{"compound": "tantalum(110) deposited on zinc fluoride (100)", "method": "ML-r2SCAN+rVV10 with HSE06 band edges", "electron barrier [eV]": 1.3}
{"compound": "MoSr in contact with a-HfO₂", "method": "ML-DFT-r2SCAN", "remark": "a learned potential made the glass; this method failed a lab check", "effective work function [eV]": 3.3}
{"compound": "amorphous Si76P14B10 oxide", "method": "ML-r2SCAN+rVV10", "remark": "a learned potential made the glass", "density [g/cm³]": 2.2}
{"compound": "junction between GaAs₁₋ₓSbₓ (x = 0.375) and InₓAl₁₋ₓP (x = 0.6875), pseudomorphic on Hg₀.₄₃₇₅Mg₀.₅₆₂₅Se(110)", "method": "ML-HSE06 + SOC", "remark": "this method failed a lab check", "hole barrier from the first layer into the second [eV]": 0.8}